Estimated by a model fitted to DFT

compound  symmetry  system  method  remark  result
silicon  -  single Fe interstitial immediately neighbouring an interstitial Ni atom  surrogate HSE06  shallow levels aren't counted  transition level above valence band (+1/0) 0.74 eV
wurtzite AlN  P63mc  Ga_N-Ta_Al pair  ML-HSE06  -  defect-pair binding energy for Ga_N(+4) + Ta_Al(+2) → Ga_N–Ta_Al(+6) -2.35 eV
diamond-cubic germanium  -  interstitial vanadium atom neighboring a substitutional Sb atom  surrogate DFT-HSE06  -  E_bind (positive = bound) for Sb_Ge^+1 + vanadium_i^+1 ⇌ (Sb_Ge–vanadium_i)^+2 -0.12 eV
ZnO  -  Ar interstitial [0], wurtzite  ML-estimated r2SCAN  -  migration barrier 0.75 eV
alpha-Al2O3  R-3c  nearest-neighbor pair of an O_i interstitial and substitutional iron on the aluminum sublattice  ML-HSE06  -  binding energy of the -2 complex 0.96 eV
HfZrO4  Pc  Mn_Hf-V_O pair, an ordered alloy  ML-HSE06  -  binding energy (positive if they attract) (Mn_Hf(0) + v_O(+2) → Mn_Hf–v_O(+2)) 0.49 eV
4H-SiC  -  Pd on C's site next to interstitial Mn  ML-predicted HSE06  -  energy released by the reaction Pd_C(-1) + Mn_i(0) → Pd_C–Mn_i(-1) 1.67 eV
cubic BAs  -  O_As-P_B complex  ML-HSE06  -  Fermi-level-dependent binding energy at the conduction band's bottom 2.07 eV
zinc-blende GaSb  -  Ga at a Sb site paired with S in place of one Sb atom  surrogate HSE06  -  energy lowering upon pairing, Ga_Sb(-2) + S_Sb(+1) → Ga_Sb–S_Sb(-1) 0.52 eV
GaP  F-43m  Hf_i in the +4 charge state, zinc-blende  ML-r2SCAN  -  kinetic barrier to long-range diffusion 2.28 eV
gallium arsenide (GaAs)  -  In dopant on a Ga site paired with a vanadium interstitial  ML-HSE06  shallow levels aren't counted  charge-state transition level (2+/+) referenced to the VBM 0.41 eV
zinc-blende ZnSe  -  -2 state of C on interstitial sites  estimated r2SCAN  -  migration barrier 1.01 eV
bixbyite Sc2O3  -  vacancy of Sc next to a vacancy of Sc  estimated HSE06  -  binding energy of the pair in charge state 0 1.58 eV
wurtzite GaN  -  nearest-neighbour configuration of Ta on the Ga sublattice and Si at a site normally held by Ga  estimated HSE06  shallow levels aren't counted  +2/+1 transition level relative to the CBM (downward) 0.7 eV
α-quartz SiO2  -  nearest-neighbor pair of C on the Si site and As replacing an O atom  ML-estimated HSE06  shallow levels aren't counted  +2/+1 thermodynamic level (from VBM) 1.43 eV
tetragonal ZrO2  P42/nmc  interstitial vanadium diffusion, doubly positive  surrogate r2SCAN  -  migration barrier 2.15 eV
ZnTe  -  substitutional I on the Te sublattice diffusing with a Te vacancy [-1], zinc-blende  ML-r2SCAN  -  activation energy for migration 2.21 eV
β-Ga2O3  -  Al at a site normally held by Ga and Mo substituting for Ga on neighbouring sites  ML-estimated HSE06  -  stabilization energy of the pair in Al_Ga(0) + Mo_Ga(+3) → Al_Ga–Mo_Ga(+3) -0.08 eV
zinc-blende InP  -  Al occupying one In site adjacent to the Zn_In substitutional defect  ML-estimated HSE06  -  defect-pair binding energy for Al_In(0) + Zn_In(-1) → Al_In–Zn_In(-1) -0.03 eV
rutile SnO2  -  Ga occupying one Sn site as a nearest neighbour of Li at a site normally held by Sn  estimated HSE06  shallow levels aren't counted  thermodynamic charge transition level (+1/0) from the valence band 0.52 eV
HfSiO4  I41/amd  Sn atom occupying a Hf site beside Ba replacing a Hf atom  surrogate HSE06  -  binding energy (positive if they attract) (Ba_Hf(+1) + Sn_Hf(0) → Ba_Hf–Sn_Hf(+1)) 0.34 eV
zinc-blende SiGe  -  interstitial copper beside an aluminum atom occupying a silicon site, an ordered alloy  surrogate HSE06  -  binding energy in the neutral charge state 1.57 eV
bixbyite In2O3  -  Zn_In-N_i pair  estimated HSE06  -  binding energy (positive if they attract) (Fermi level at mid-gap) 1.73 eV
polar orthorhombic HfO2  -  nearest-neighbor pair of interstitial H and interstitial C  ML-predicted HSE06  shallow levels aren't counted  depth of the +1/-1 level below the CBM 2.71 eV